Surrogate-model predictions (not calculations).

ML-r2SCAN run on V3Mn intermetallic (space group Pm-3n, #223) finished: electrical resistivity at 300 K = 36.7 uOhm cm
ML-r²SCAN with HSE06's shift run on Ga0.7Al0.3O0.66N0.56 glass (remark: a learned potential made the glass; this method failed a lab check) finished: predicted Tauc gap = 3.04 eV
ML-r²SCAN+rVV10 run on Zn(NH3)2B4 (space group P2_1, #4) finished: conduction-band effective mass = 1.57 m_0
ML-r²SCAN+rVV10 with HSE06 band edges run on I41/a BaWO4(101) on P63/mmc WSe2(0001), fit 2 finished: valence band offset ΔEv (positive if lower in the substrate) = -1.69 eV
ML-r²SCAN+rVV10 run on amorphous Se18Ga82 (remark: a learned potential made the glass) finished: formation energy = -0.07 eV/atom
ML-r²SCAN+rVV10 run on In8Sb39Te36Se17 glass (at.%) (remark: a learned potential made the glass) finished: Young's modulus = 22.8 GPa
ML-r2SCAN run on GdScCu4Si5Au4 (space group I-4m2, #119) finished: predicted VBM–CBM gap = 0.00 eV
ML-r²SCAN+rVV10 with HSE06 band edges run on magnesium zinc telluride (MgZn2Te3) (space group Cc, #9), Li_Zn, in the growth that favours it most (remark: further charges may be stable) finished: formation energy (EF = Eg/2) = -0.10 eV
ML-r2SCAN run on potassium scandium plutonium oxide (K2ScPuO6) (space group Fm-3m, #225) finished: predicted VBM–CBM gap = 1.76 eV
ML-r2SCAN run on TaSn2 in contact with AlGaSb2(001) finished: specific interfacial energy = 0.86 J/m²
ML-r²SCAN+rVV10 run on Se70Cu30 glass (remark: a learned potential made the glass) finished: formation energy = -0.04 eV/atom
ML-r2SCAN run on copper zinc molybdenum oxide (Cu2ZnMoO6) (space group Fm-3m, #225), (1 1 0) surface, from the bulk band edges finished: ionization potential = 6.58 eV